Every entry in this file is a machine-learned estimate of what the listed functional would return, not a calculated or measured result. Some random noise has been added.

Result for a complex of substitutional As and substitutional Te in Si-I, ML-predicted hybrid DFT (HSE06) level, pairing energy for neutral pair from neutral constituents (isolated defects minus complex): 0.1 eV.
Entry for the (Ru_Cd + Bi_Te) complex in zinc-blende CdTe: ML-predicted hybrid DFT (HSE06) association energy (positive = bound) for neutral defects = 1.5 eV.
Checked the ML-predicted r2SCAN+rVV10 work of separation for the TiN(001)/ζ-Fe2N-structured Mo2C(111) junction incorporating 0.22 ML of H (remark: this method has passed no lab check, and failed one on pairs that react) and got 2.3 J/m^2.
The ML-predicted hybrid DFT (HSE06) functional places the association energy for neutral pair from neutral constituents (> 0 is attractive) for a substitutional Y impurity at the Ga site neighboring Zn in an interstitial position in gallium antimonide (GaSb) at 0.85 eV.
The interfacial work of separation for B-terminated aluminium diboride-structured ScB2(0001) coated with CoAl(110), with a sheet density of 4.7e14 Cl atoms per cm² at the boundary (remark: not checked against measurements), according to ML-predicted DFT (r2SCAN), is about 0.0 J/m^2.
For Co(0001) deposited over 6.2e14 B atoms per square centimetre on HfO2(111) (baddeleyite type) (remark: this method failed a lab check: a work of adhesion's change between two substrates), ML-predicted r2SCAN+rVV10 gives the work of separation after relaxation as 1.3 J/m^2.
At the ML-predicted hybrid DFT (HSE06) level, the E_bind (energy cost of separating the pair) for neutral defects for Mo on Si's site next to Zr on Si's site in diamond cubic Si (Fd-3m) is about 2.1 eV.
For reference, the ML-predicted hybrid DFT (HSE06) association energy for neutral defects (energy cost of separating the pair) for the Na$_{\mathrm{Si}}$-Ga$_{\mathrm{Si}}$ complex in zinc-blende Si$_{0.5}$Ge$_{0.5}$ (ordered alloy) is 0.61 eV.
Here the pairing energy (neutral defects, energy cost of separating the pair) for F on a lattice site complexed with Re on a lattice site in silicon-I is given by ML-predicted hybrid DFT (HSE06) as 2.3 eV.
